Estimated by a model fitted to DFT

Sn(100) on GeO2(101) (rutile structure); surrogate r2SCAN+rVV10 (remark: this method failed a lab check: a work of adhesion's change between two substrates); work of separation W_sep: 0.95 J/m2
I41/a CaWO4(101) on P63/mmc LiO(0001); surrogate r2SCAN+rVV10; work of separation W_sep: 1.16 J/m2